{"compound": "monoclinic BiZn2Pd8", "space_group": "C2/m", "system": "(10-1)-oriented surface", "method": "ML-RPBE", "adsorption energy of CO by RPBE [eV]": -1.42}